# Predictions of a model fitted to DFT for possibly hypothetical materials (not calculations)

When monolayer GaS on Rh(100) is calculated with ML-r2SCAN+rVV10, the unrelaxed work of separation is 1.46 J/m².

When Sc at the Mo position in MoO<sub>3</sub> (Ama2) is calculated with an ML model of the study of a defect (r2SCAN+rVV10, against HSE06's band edges) (remark: further charges may be stable), the defect's formation energy in mid-gap, under the growth that favours it is 4.17 eV.

When Ba(H<sub>2</sub>AsO<sub>2</sub>)<sub>2</sub> (Ccce) is calculated with ML-r2SCAN and r2SCAN+rVV10, the electronic permittivity is 3.03.

We ran an ML model of the study of a defect (r2SCAN+rVV10, against HSE06's band edges) on Cr at the vanadium position in V<sub>2</sub>O<sub>5</sub> (C2/m) (remark: further charges may be stable) and found that its defect's formation energy in mid-gap, under the growth that favours it is 0.88 eV.

We ran ML-r2SCAN+rVV10 on two-layer Sn<sub>2</sub>Bi<sub>2</sub>I<sub>5</sub> (remark: this method failed a lab check) and found that its work of separation is 0.222 J/m².

We ran ML-r2SCAN+rVV10 on TiBeAl<sub>2</sub>(212) (P4/mmm) and found that its surface energy is 2.16 J/m2.

We ran ML-DFT (r2SCAN) on BaGe<sub>2</sub>B<sub>6</sub> (R3m) and found that its bulk modulus is 110 GPa.

We ran ML-r2SCAN+rVV10 on (C<sub>2</sub>H<sub>10</sub>N<sub>2</sub>)I<sub>2</sub> (P6<sub>3</sub>/mmc) and found that its electron effective mass is 0.67 m_e.

We ran ML-r2SCAN+rVV10 on CeTl4InBi2S8 (Cmcm) (remark: without LO-TO splitting) and found that its highest zone-center phonon is 295 cm-1.

We ran ML-DFT (r2SCAN) on Na<sub>2</sub>Mg<sub>3</sub>Te<sub>4</sub> (Pm) and found that its electronic permittivity by r2SCAN is 4.82.

We ran ML-r2SCAN with HSE06's shift on melt-quenched amorphous As<sub>58</sub>Pb<sub>11</sub>S<sub>31</sub> (remark: a learned potential made the glass; this method failed a lab check) and found that its predicted Tauc gap is 1.03 eV.

When La<sub>4</sub>Rh<sub>3</sub> deposited on CdS(0001) is calculated with ML-DFT (r2SCAN), the interface energy is -2.24 J/m².

We ran ML-r2SCAN+U+rVV10 and HSE06 on Bi<sub>4</sub>FeAl<sub>3</sub>O<sub>12</sub> (P-1) and found that its static dielectric constant is 48.1.

We ran ML-r2SCAN+rVV10 on BPO<sub>3</sub> (R-3) and found that its formation energy is -2.14 eV/atom.

When the PdTe<sub>2</sub>/ML MoS<sub>2</sub> junction is calculated with ML-r2SCAN+rVV10, the unrelaxed work of separation is 0.28 J/m².

When SiO<sub>2</sub>/HfO<sub>2</sub> (amorphous, oxide dipole layer with Zr/Tc = 75/25) is calculated with ML-DFT (r2SCAN) (remark: a learned potential made the glass; this method failed a lab check; the HfO2 is largely crystalline), the threshold shift is -0.213 V.

We ran ML-DFT (r2SCAN) on Y3MgCo8 (R3m) and found that its resistivity at 300 K is 55 μΩ cm.

When Ba6BiP3 (P21/m) is calculated with ML-r2SCAN+rVV10, the electron effective mass is 0.57 m_e.

When RuPd<sub>3</sub>Al<sub>4</sub>(103) (P4/mmm) is calculated with ML-DFT-PBEsol, the surface energy is 1.88 J/m2.

We ran ML-DFT (r2SCAN) on Rb<sub>8</sub>W<sub>19</sub>S<sub>38</sub>O<sub>2</sub> (P4/mmm) and found that its formation energy is -1.02 eV/atom.

When MgIrO<sub>3</sub> (Fd-3m) is calculated with ML-DFT (r2SCAN), the predicted band gap is 0.00 eV.

We ran ML-hybrid DFT (HSE06) on La<sub>8</sub>NbSn<sub>2</sub>As<sub>4</sub>Se<sub>3</sub> (P2/m) and found that its predicted band gap is 0.00 eV.

We ran ML-r2SCAN+rVV10 with HSE06 band edges on the NbPd<sub>3</sub>(001)/SiGe(110) interface (remark: this method failed a lab check) and found that its electron barrier is 0.79 eV.

When Al(111) on In2O3(0001) (corundum structure) is calculated with ML-r2SCAN+rVV10 with HSE06 band edges, the electron barrier is -0.74 eV.